ML estimates for materials that may not exist:

crystal; symmetry; theory; estimated E_gap [eV]
orthorhombic TaFeOs₂; Cmmm, #65; ML-r²SCAN; 0.0